Estimated by a model fitted to DFT

According to ML-estimated r2SCAN+rVV10, a cubic dirhodium phosphide (111)/monoclinic tantalum diarsenide (10-1) stack has a work of separation of 1.9 J/m².
At the ML-estimated r2SCAN+rVV10 level, a tetragonal titanium trialuminide (112)/tetragonal lanthanum copper oxysulfide (101) stack (remark: this method failed a lab check: work of separation) shows a work of separation of 1.4 J/m².
At the ML-estimated r2SCAN+rVV10 level, a cubic Cu3Au (100)/cubic lead (100) stack shows a work of separation of 1.9 J/m².
According to ML-estimated r2SCAN+rVV10, P4/mbm Nb3B2(110) on Fd-3m YNi2(111) has a work of separation of 3.8 J/m².